Machine-learning estimates, not calculations

When Pm-3m TbZn(100)/P-3m1 SrZn2P2(0001) is calculated with ML-predicted r2SCAN+rVV10 (remark: this method failed a lab check: work of separation), the work of separation is 2.2 J/m².

When C2/c GdNbO4(010) on P21212 As2SO6(001) is calculated with ML-predicted r2SCAN+rVV10, the work of separation is 0.4 J/m².

When P63/mmc Cr2AlC(10-10)/C2/m Ga2O3(100) is calculated with ML-predicted r2SCAN+rVV10 (remark: this method failed a lab check: work of separation), the work of separation is 1 J/m².

When Fm-3m TiC(100)/P-3m1 Tm2O2S(0001) is calculated with ML-predicted r2SCAN+rVV10 (remark: this method failed a lab check: work of separation), the work of separation is 1.4 J/m².

When Pm-3m TbHg(110)/Pnma NiGe(001) is calculated with ML-predicted r2SCAN+rVV10, the work of separation is 2.5 J/m².

When I-42m Cu2HgSiTe4(110)/P3121 GeO2(01-11) is calculated with ML-predicted r2SCAN+rVV10, the work of separation is 1.2 J/m².

When P63/mmc Ti2AlC(0001)/Pnma BaCO3(100) is calculated with ML-predicted r2SCAN+rVV10 (remark: this method failed a lab check: work of separation), the work of separation is 1.5 J/m².

We ran ML-predicted r2SCAN+rVV10 on Pm-3m SrTl(111)/Pnma LaGaO3(110) (remark: this method failed a lab check: work of separation) and found that its work of separation is 1.3 J/m².

When R-3m MoB2(01-12)/P63/mmc Ru(0001) is calculated with ML-predicted r2SCAN+rVV10, the work of separation is 4.2 J/m².

We ran ML-predicted r2SCAN+rVV10 on P42/mnm V8N(100)/F-43m CdSe(110) (remark: this method failed a lab check: work of separation) and found that its work of separation is 2.6 J/m².

We ran ML-predicted r2SCAN+rVV10 on Fm-3m Ni(100)/P42/mnm TiO2(100) (remark: this method failed a lab check: work of separation) and found that its work of separation is 1.4 J/m².

When P-3m1 Ti2O(10-10)/Fm-3m Au(100) is calculated with ML-predicted r2SCAN+rVV10, the work of separation is 4.2 J/m².